Values estimated by a neural network (not first-principles results).

- Gd8Sm4Al17Si3O45N3 (P1): ML-r2SCAN bulk modulus 192 GPa